Surrogate-model predictions

4H-CSi, nearest-neighbor Ga_{C}–Cl_{C} pair
functional: ML-estimated hybrid DFT (HSE06)
pairing energy ((Cl_{C}-Ga_{C})³⁺ from Cl_{C}³⁺ + Ga_{C}⁰, positive means attraction): 0.4 eV

diamond cubic Si (space group Fd-3m), Zn on Si's site next to interstitial Cl
functional: ML-predicted hybrid DFT (HSE06)
pairing energy ((Zn_{Si}-Cl_{i})⁰ from Zn_{Si}⁻ + Cl_{i}⁺, positive means attraction): 1.36 eV

monoclinic GaInO4Zn (space group P2/m, #10), nearest-neighbor Zr_{Ga}–Hf_{Zn} pair, ordered alloy structure
functional: surrogate hybrid DFT (HSE06)
pairing energy (neutral pair from neutral constituents, positive means attraction): -0.4 eV

alpha-Al2O3, nearest-neighbor Sn_{Al}–Sc_{Al} pair
functional: estimated hybrid DFT (HSE06)
pairing energy ((Sc_{Al}-Sn_{Al})³⁻ from Sc_{Al}²⁻ + Sn_{Al}⁻, positive means attraction): 0.64 eV

monoclinic HfO2, nearest-neighbor Y_{Hf}–B_{Hf} pair
functional: ML-predicted hybrid DFT (HSE06)
pairing energy ((B_{Hf}-Y_{Hf})²⁻ from B_{Hf}⁻ + Y_{Hf}⁻, positive means attraction): 0.28 eV

wurtzite GaN (space group P63mc), Cd on Ga's site next to interstitial N
functional: ML-predicted hybrid DFT (HSE06)
pairing energy (p-type limit, E_F = E_v, positive means attraction): 1.76 eV

alpha-quartz O2Si (space group P3221, #154), nearest-neighbor Fe_{Si}–B_{Si} pair
functional: estimated hybrid DFT (HSE06)
pairing energy ((B_{Si}-Fe_{Si})⁻ from B_{Si}⁻ + Fe_{Si}⁰, positive means attraction): 0.66 eV